formula & symmetry & system & theory & remark & result \\
\hline
(111)-oriented NiGa surface & #221 & - & ML-r2SCAN meta-GGA & - & vacuum work function 4.7 eV \\
LaYTe3 & #63 & zirconium dopant on an yttrium site & ML-HSE06 hybrid DFT & further charges may be stable & E(0/-1) - E_VBM 0.8 eV \\
Ra3La2Sb3 & P63/mcm & - & ML-r2SCAN meta-GGA & - & bulk modulus B 32 GPa \\
BeZnSi2As4 & #82 & cobalt dopant on a beryllium site & ML-HSE06 hybrid DFT & further charges may be stable & E(+1/0) - E_VBM 0.0 eV \\